## PbBr₂(101) (Pnma)/HfZrO₄(001) (P2₁) [ferroelectric hafnia (100)]
ML-r²SCAN+rVV10 with HSE06 band edges results
valence band offset of PbBr₂ with respect to HfZrO₄: 1.27 eV

## HoN(100) (Fm-3m)/KMnF₃(100) (Pm-3m)
ML-r²SCAN+rVV10 with HSE06 band edges results
remark: 4f levels left out
valence band offset of HoN with respect to KMnF₃: 1.96 eV